Values estimated by a neural network for known or invented materials.

Q: What does ML-HSE06 give for the (010) face of monoclinic La₄TiO₄Se₄ (C2/m, #12) (from the bulk band edges)?
A: The ionization energy is 5.5 eV.

Task: estimate the ML-r2SCAN+rVV10 result for the (110) face of tetragonal Na₁₆TaSbSe₄S₉ (P4̄, #81) (from the bulk band edges).
Answer: ionization energy 4.5 eV